ML estimates for known or invented materials (not first-principles results):

When CaNb₂C₂F₁₆ [Pm, no. 6] is calculated with ML-r²SCAN+rVV10, the electron effective mass m* is 36 mₑ.

When La2Mn2S3O2 [P63mc] is calculated with ML-DFT (r2SCAN), the electron effective mass m* is 3.5 mₑ.

We ran ML-r²SCAN+U on SrCoNpO₆ [P3̄1c, no. 163] and found that its electron effective mass m* is 34 mₑ.

When Sn(PO₄)Cl [C2/c, no. 15] is calculated with ML-DFT (r2SCAN), the electron effective mass m* is 0.56 mₑ.

We ran ML-DFT (r2SCAN) on Sr₅CdIr₄O₁₈ [C2, no. 5] and found that its electron effective mass m* is 10.3 mₑ.

We ran ML-r²SCAN+rVV10 on K₂ReIBr₅ [I4mm, no. 107] and found that its electron effective mass m* is 1.57 mₑ.

When B7H14N4OSe [P-1] is calculated with ML-r²SCAN+rVV10, the electron effective mass m* is 4.7 mₑ.

When RbSr(CO₃)F [P6̄m2, no. 187] is calculated with ML-DFT (r2SCAN), the electron effective mass m* is 0.59 mₑ.

We ran ML-r²SCAN, without spin-orbit coupling, over all directions on Nd₂Tc₂O₇ [P3m1, no. 156] and found that its electron effective mass m* is 2.74 mₑ.

When RbGa(NH₂)₄ [P4/n, no. 85] is calculated with ML-r²SCAN+rVV10, the electron effective mass m* is 0.42 mₑ.

We ran ML-r²SCAN+rVV10 on Li₂Cr₂O₇ (lithium dichromate) [Fdd2, no. 43] and found that its electron effective mass m* is 7.7 mₑ.

When K3OCl [P63/mmc] is calculated with ML-r²SCAN+rVV10, the electron effective mass m* is 0.45 mₑ.